Estimates for ideal, clean interfaces

Q: What does ML-r²SCAN+rVV10 give for Mo5Si3(101)/PdCoO2(0001)?
A: The work of separation is 5.44 J/m².

Task: estimate the ML-r²SCAN+rVV10 result for Nb(110)/Ta4N5(001).
Answer: work of separation 3.43 J/m²

Task: estimate the ML-r²SCAN+rVV10 result for Mo5Si3(100)/Ta2Si(101).
Answer: work of separation 4.55 J/m²

Task: estimate the ML-r²SCAN+rVV10 result for NiAl(110)/CrO2(110).
Answer: work of separation 2.21 J/m²

Task: estimate the ML-r²SCAN+rVV10 result for Ni3C(11-23)/Rh(111).
Answer: work of separation 4.57 J/m²

Q: What does ML-r²SCAN+rVV10 give for Nb2B3(111)/NbC(100)?
A: The work of separation is 2.85 J/m².

Task: estimate the ML-r²SCAN+rVV10 result for WC(10-11)/Y2BiO2(001).
Answer: work of separation 2.79 J/m²

Task: estimate the ML-r²SCAN+rVV10 result for NiMnSb(110)/CaIn2P2(10-10) (remark: this method failed a lab check: work of separation).
Answer: work of separation 1.12 J/m²